Properties predicted by machine learning for real and hypothetical materials (not first-principles results)

ML-r2SCAN+rVV10 run on Rb8P8Se3S4O9 in P1, No. 1 finished: energy separation between the two highest valence bands = 0.071 eV
ML-r2SCAN meta-GGA run on LiLa(CN2)2 in Pbcn, No. 60 finished: energy separation between the two highest valence bands = 0.004 eV
ML-r2SCAN+rVV10 run on K3LaF6 in P21/c finished: energy separation between the two highest valence bands = 0.000 eV
ML-r2SCAN meta-GGA run on potassium barium uranium oxide (K2Ba2UO6) in C2/m, No. 12 finished: energy separation between the two highest valence bands = 0.082 eV
ML-r2SCAN meta-GGA run on potassium indium fluoride (KIn3F10) in Pmma, No. 51 finished: energy separation between the two highest valence bands = 0.001 eV
ML-r2SCAN+rVV10 run on Cd4OS3 in Pmm2, No. 25 finished: energy separation between the two highest valence bands = 0.047 eV
ML-r2SCAN meta-GGA run on thorium selenide (Th2Se5) in Pbcn, No. 60 finished: energy separation between the two highest valence bands = 0.000 eV
ML-r2SCAN meta-GGA run on Sc6CuSn2AuS14 in P63, No. 173 finished: energy separation between the two highest valence bands = 0.001 eV
ML-r2SCAN+rVV10 run on NaSbH2Br8 in C2/m finished: energy separation between the two highest valence bands = 0.047 eV
ML-r2SCAN+rVV10 run on HfO(NO3)2 in P3m1 finished: energy separation between the two highest valence bands = 0.001 eV
ML-r2SCAN meta-GGA run on strontium gold gallium selenide (SrAuGaSe3) in Cmcm, No. 63 finished: energy separation between the two highest valence bands = 0.142 eV
ML-r2SCAN+rVV10 run on lithium potassium bromide (LiKBr3) in P-1, No. 2 finished: energy separation between the two highest valence bands = 0.091 eV